# Output of a DFT surrogate for possibly hypothetical materials

With ML-r2SCAN, we obtain for intermetallic Sr2Sc6Fe2Ru5 (C2/m, No. 12) a plasma frequency of 1.95 eV.
With ML-r2SCAN, we obtain for the (103) surface of Mn3Co4Sb (I4/mmm) a surface energy of 2.07 J/m².
With ML-r2SCAN, we obtain for MgSnCd (P63/mmc) an energy of formation of 0.02 eV per atom.
Calculations on NaScGe2Rh3 (I4/mmm, No. 139) with ML-r2SCAN yield a plasma frequency of 3.62 eV.
Calculations on amorphous Mg48Si22La18Y12 oxide with ML-r2SCAN (remark: a learned potential made the glass) yield a formation energy of -3.19 eV/atom.
With ML-r2SCAN, we obtain for intermetallic Fe3InSn2 (P6/mmm, No. 191) a shear modulus of 60 GPa.
With ML-r²SCAN+rVV10 with HSE06 band edges, we obtain for trigonal CaMg2Bi2(0001)/rhombohedral RbHoO2(10-14) (remark: 4f levels left out) a valence offset (film less substrate) of 3.86 eV.
With ML-r²SCAN+rVV10, we obtain for a single Cd ↔ Ca site swap in Ca3Mg2Cd15Te20 (calcium magnesium cadmium telluride) (P-6m2, No. 187) (charge: 0) an energy to exchange two nearby atoms of 0.25 eV.